Machine-learning estimates for materials that may not exist:

ML-DFT (r2SCAN) predicts that (Gd,U)O_x-inserted amorphous SiO2/HfO2 (inserted cations: 50% Gd, 50% U) (remark: a learned potential made the glass; this method failed a lab check; the HfO2 is largely crystalline) has a threshold-voltage change (ΔV_TH) of -0.226 V.
ML-DFT (r2SCAN) predicts that Sn3AgCa2 (#162) has a plasma frequency of 2.83 eV.
ML-DFT-PBEsol gives the (110) surface of TiC2O6 (C2/c) an ionisation energy of 8.06 eV.
ML-DFT (r2SCAN) predicts that a neutral O monovacancy (V_O) in Sn3Na2ON2 (#8) (O-rich) has an E_form of 4.18 eV.